Surrogate-model predictions for materials that may not exist (not simulated directly)

According to ML-DFT-r2SCAN, ScAg8In2 in Pmm2, orthorhombic has a L* value of 86.
According to ML-DFT-r2SCAN, NdReGe in P4/nmm, tetragonal has a L* value of 74.
At the ML-DFT-r2SCAN level, Sr3Mg14Al3Ga5 in Cmc2_1, orthorhombic shows a L* value of 87.
At the ML-DFT-r2SCAN level, Sr2Ag3Sn in Cm shows a L* value of 82.
At the ML-DFT-r2SCAN level, Y2Nb2In8Ga3Rh5 in P4/mmm, tetragonal shows a L* value of 77.
At the ML-DFT-r2SCAN level, Ni2InGe in P2_1/m, monoclinic shows a L* value of 78.
According to ML-DFT-r2SCAN, Y4Mn9CuAgRu3 in F-43m, cubic has a L* value of 79.
At the ML-DFT-r2SCAN level, YAlPtIn in F-43m, cubic shows a L* value of 80.
According to ML-DFT-r2SCAN, Ga5Si6Pt3Rh in F-43m has a L* value of 72.
At the ML-r²SCAN+rVV10 level, BaTiAgCo2 in P4/nmm, tetragonal shows a L* value of 77.
According to ML-r²SCAN+rVV10, ordered Ge0.5Sn0.5Sb in R-3m, rhombohedral has a L* value of 95.
At the ML-DFT-r2SCAN level, HfTiCa2Sn4 in Imm2, orthorhombic shows a L* value of 76.
According to ML-DFT-r2SCAN, V2PdPt in Cmmm has a L* value of 82.
At the ML-r²SCAN+rVV10 level, Te2CuSb4 in P-4m2 shows a L* value of 84.
According to ML-DFT-r2SCAN, CaMg9Sn2 in R-3m, rhombohedral has a L* value of 90.
At the ML-DFT-r2SCAN level, CaPt2Zn3 in C2/m, monoclinic shows a L* value of 85.